Estimates, from a fitted model

Columns: ML-estimated lattice constant a [Å]; ML-estimated linear expansion coefficient [10⁻⁶ K⁻¹]; ML-estimated Debye temperature [K]
BaZrLi2F8 [I-4]: 5.517 19 340
Al$_{4.8}$In$_{3.2}$C$_3$N$_4$ [R3m, #160]: 3.259 8 500
TiHfNbV [Im-3m]: 3.576 7.9 210
NiSb$_2$S$_6$ [P-62m, #189]: 6.44 15 250
Zr3Al1.92Ga0.08O [P4132]: 7.68 10 440
Ni$_{0.513}$Ga$_{0.5}$Fe$_{1.962}$O$_4$ [Fd-3m, #227]: 8.48 9 550
Ni0.84Mn2.16Sn [Fm-3m]: 6.267 17 300
YFe10Ta2 [I4/mmm]: 7.68 10 380
NaBa3TaO6 [R-3c]: 10.06 15 310
Y$_2$CoSn$_4$Si$_2$ [I4/mmm, #139]: 5.027 14 290
DyGePd [P-62m]: 6.94 13 280
Al$_2$NiTe$_4$ [Fd-3m, #227]: 8.66 12 190
RbPb2F5 [I4/mcm]: 7.27 29 190
HfPdN [P-6m2, #187]: 4.154 9 330
TbLi3Ge2O7 [P63/mcm]: 8.31 10 470
ErMgS [P-62m, #189]: 4.424 13 310